Machine-learning estimates for real and hypothetical materials (not first-principles results).

- Cr2BiSbF12 (R-3): ML-r²SCAN+U highest Γ-point LO phonon wavenumber 620 1/cm
- HfPd5Ga4 (P4/mmm): ML-r²SCAN ε_2 at 5 eV excluding the intraband (Drude) term 8.2